Estimated by a model fitted to DFT

formula, space group, case, method, remark, result
monoclinic HfO2, -, aluminum-on-hafnium substitution paired with the oxygen self-interstitial, surrogate DFT-HSE06, -, binding energy (positive if they attract) (Fermi level at mid-gap) 0.03 eV
wurtzite GaN, -, zinc-on-gallium substitution paired with a sodium interstitial, ML-predicted DFT-HSE06, -, binding energy (positive if they attract) (Fermi level at the conduction band's bottom) 0.71 eV
2H-MoS2, P63/mmc, Ge on Mo's site next to interstitial H, estimated DFT-HSE06, shallow levels aren't counted, transition level above valence band (0/-1) 0.09 eV
baddeleyite (ZrO2), -, copper interstitial paired with an iron interstitial, estimated DFT-HSE06, -, binding energy (positive if they attract) (Fermi level at mid-gap) 0.11 eV
tetragonal GeO2, -, bromine-on-oxygen substitution paired with a carbon-on-oxygen substitution, surrogate DFT-HSE06, shallow levels aren't counted, transition level above valence band (+7/+5) 0.35 eV
bixbyite In2O3, "Ia-3, No. 206", calcium-on-indium substitution paired with a scandium-on-indium substitution, ML-estimated DFT-HSE06, -, binding energy (positive if they attract) (Ca_In(+1) + Sc_In(0) → Ca_In–Sc_In(+1)) 0.47 eV
B4 ZnO, -, carbon-on-oxygen substitution paired with a chlorine-on-oxygen substitution, surrogate DFT-HSE06, shallow levels aren't counted, transition level below conduction band (+1/0) 0.91 eV
h-BN, -, potassium interstitial paired with a sodium interstitial, ML-DFT-HSE06, -, binding energy (positive if they attract) (Fermi level at mid-gap) -0.77 eV
α-quartz SiO2, P3221, O on Si's site next to interstitial F, estimated DFT-HSE06, -, binding energy (positive if they attract) (O_Si(+1) + F_i(-1) → O_Si–F_i(0)) 3.67 eV
beta-Ga2O3, C2/m, Li on Ga's site next to W on Ga's site, surrogate DFT-HSE06, -, binding energy (positive if they attract) (Li_Ga(-2) + W_Ga(+3) → Li_Ga–W_Ga(+1)) 2.78 eV
zincblende InP, "F-43m, No. 216", manganese-on-indium substitution paired with a tungsten-on-indium substitution, ML-DFT-HSE06, -, binding energy (positive if they attract) (Mn_In(-1) + W_In(+1) → Mn_In–W_In(0)) 0.44 eV
Cu2O, "Pn-3m, No. 224", "diffusion of interstitial silver, cuprite, 2+ charge state", ML-estimated DFT-r2SCAN, -, migration barrier 0.44 eV
sinoite (Si2N2O), -, phosphorus-on-silicon substitution paired with an antimony-on-silicon substitution, ML-DFT-HSE06, -, binding energy (positive if they attract) (between neutral defects) 3.26 eV
diamond cubic Si, Fd-3m, Te on Si's site next to interstitial Fe, ML-predicted DFT-HSE06, shallow levels aren't counted, transition level above valence band (+1/0) 0.89 eV
zinc-blende GaP, F-43m, F on P's site next to interstitial F, ML-estimated DFT-HSE06, -, binding energy (positive if they attract) (F_P(0) + F_i(-1) → F_P–F_i(-1)) 1.3 eV
α-Ge, -, tellurium on a lattice site paired with a nickel interstitial, surrogate DFT-HSE06, shallow levels aren't counted, transition level above valence band (+2/+1) 0.68 eV